Predictions of a model fitted to DFT for known or invented materials

Q: What does ML-r2SCAN+U give for MnSi2O6 in P4_2/mnm, #136?
A: The vibrational contribution to the free energy at 298 K is 88 meV per atom.

Q: What does ML-DFT-r2SCAN give for WMnZn2N4 in I-42m, #121?
A: The vibrational contribution to the free energy at 298 K is 37 meV per atom.

Q: What does ML-r2SCAN+rVV10 give for ThBaRb2S4 in P2/m, #10?
A: The vibrational contribution to the free energy at 298 K is -39 meV per atom.

Task: estimate the ML-DFT-r2SCAN result for ZrCo2Ge in Fm-3m, #225.
Answer: vibrational contribution to the free energy at 298 K -10 meV per atom

Task: estimate the ML-DFT-r2SCAN result for Ga2CuMoSe4 in I-4, #82.
Answer: vibrational contribution to the free energy at 298 K -30 meV per atom

Task: estimate the ML-DFT-r2SCAN result for NiBe3Rb12H20 in Cmcm, #63.
Answer: vibrational contribution to the free energy at 298 K 62 meV per atom

Task: estimate the ML-DFT-r2SCAN result for GaRe2SiNi5Ge3 in P4mm.
Answer: vibrational contribution to the free energy at 298 K -8 meV per atom

Q: What does ML-r2SCAN+U give for CrMg2SbO6 in Fm-3m, #225?
A: The vibrational contribution to the free energy at 298 K is 52 meV per atom.

Q: What does ML-DFT-r2SCAN give for NbLiO3 in R3c, #161?
A: The vibrational contribution to the free energy at 298 K is 47 meV per atom.

Task: estimate the ML-r2SCAN+rVV10 result for YH9I2N3Cl9 in I4/mmm, #139.
Answer: vibrational contribution to the free energy at 298 K 102 meV per atom

Task: estimate the ML-DFT-r2SCAN result for Ag3Lu2Na3C6O18 in Imm2, #44.
Answer: vibrational contribution to the free energy at 298 K 60 meV per atom

Task: estimate the ML-DFT-r2SCAN result for MgNaSe2O7 in C2, #5.
Answer: vibrational contribution to the free energy at 298 K 37 meV per atom

Q: What does ML-r2SCAN+rVV10 give for In4HgP4Te in R3m, #160?
A: The vibrational contribution to the free energy at 298 K is -30 meV per atom.

Q: What does ML-DFT-r2SCAN give for IrNdSi3 in I4mm, #107?
A: The vibrational contribution to the free energy at 298 K is -4 meV per atom.

Task: estimate the ML-r2SCAN+U result for Fe2SrO4 in P2_1/m, #11.
Answer: vibrational contribution to the free energy at 298 K 34 meV per atom

Task: estimate the ML-DFT-r2SCAN result for PdY2BaO5 in P4/mbm, #127.
Answer: vibrational contribution to the free energy at 298 K 18 meV per atom

Q: What does ML-r2SCAN+rVV10 give for BaCuAs in P213?
A: The vibrational contribution to the free energy at 298 K is -49 meV per atom.

Q: What does ML-r2SCAN+rVV10 give for Rb2Ge2Se5 in C2/c?
A: The vibrational contribution to the free energy at 298 K is -54 meV per atom.

Q: What does ML-DFT-r2SCAN give for Ru4Ga3B2 in P4/mmm?
A: The vibrational contribution to the free energy at 298 K is 9 meV per atom.

Q: What does ML-DFT-r2SCAN give for RhTe2 in Pa-3?
A: The vibrational contribution to the free energy at 298 K is -38 meV per atom.

Task: estimate the ML-DFT-r2SCAN result for trirutile MgSb2O6.
Answer: vibrational contribution to the free energy at 298 K 58 meV per atom

Task: estimate the ML-DFT-r2SCAN result for SrS2O7 in C2.
Answer: vibrational contribution to the free energy at 298 K 58 meV per atom

Q: What does ML-DFT-r2SCAN give for CaSiN2 in Pbca, #61?
A: The vibrational contribution to the free energy at 298 K is 67 meV per atom.

Task: estimate the ML-DFT-r2SCAN result for ScPb2SbO6 in Pm, #6.
Answer: vibrational contribution to the free energy at 298 K 17 meV per atom

Task: estimate the ML-DFT-r2SCAN result for Cr5Co3O12 in P-62m.
Answer: vibrational contribution to the free energy at 298 K 59 meV per atom

Task: estimate the ML-DFT-r2SCAN result for Ca2Ge5N8 in Pccn.
Answer: vibrational contribution to the free energy at 298 K 54 meV per atom

Task: estimate the ML-DFT-r2SCAN result for CuRhRuTi in F-43m, #216.
Answer: vibrational contribution to the free energy at 298 K -13 meV per atom

Task: estimate the ML-r2SCAN+U result for CoNi2RbO6 in C2/m, #12.
Answer: vibrational contribution to the free energy at 298 K 54 meV per atom

Q: What does ML-DFT-r2SCAN give for Sr2Sb2O5 in P2_1/c, #14?
A: The vibrational contribution to the free energy at 298 K is 8 meV per atom.

Task: estimate the ML-DFT-r2SCAN result for Mn2Ba3Si2 in Amm2, #38.
Answer: vibrational contribution to the free energy at 298 K -45 meV per atom

Q: What does ML-DFT-r2SCAN give for Sc3Ga3W2O12 in P21/c?
A: The vibrational contribution to the free energy at 298 K is 43 meV per atom.

Task: estimate the ML-DFT-r2SCAN result for MgVO(AsO4) in P212121.
Answer: vibrational contribution to the free energy at 298 K 51 meV per atom